ML-r²SCAN gives GaAsO3 (space group Pcca) a static ε_r of 15.9.

ML-r2SCAN and r2SCAN+rVV10 gives Bi2InAlBa4O10 (space group Cmc2_1) a static ε_r of 19.2.

ML-r2SCAN and r2SCAN+rVV10 predicts that Th2La2BaO8 (space group P4/ncc) has a static ε_r of 22.2.

ML-r²SCAN gives ordered Mg0.125Zn0.875Se (space group F-43m) a static ε_r of 9.1.

ML-PBE0 predicts that Hf2O2SeS (space group P2_1) has a static ε_r of 16.1.

ML-r²SCAN predicts that KYbS2O8 (space group P2_1/m) has a static ε_r of 7.5.

ML-r2SCAN and r2SCAN+rVV10 predicts that ZnVO5P (space group Cc) has a static ε_r of 13.3.

ML-r²SCAN predicts that Li3ZnSiPbS5 (space group P4/nmm) has a static ε_r of 22.0.

ML-HSE06 gives MoTa3Sc3O15 (space group P1) a static ε_r of 29.6.

ML-r2SCAN+U and HSE06 predicts that Co2Dy2Ba3O10 (space group Pnma) has a static ε_r of 20.7.

ML-r2SCAN and HSE06 gives Mn2OCl2 (space group Fddd) a static ε_r of 9.8.

ML-r2SCAN+U and HSE06 predicts that TcNiAcO6 (space group P312) has a static ε_r of 25.7.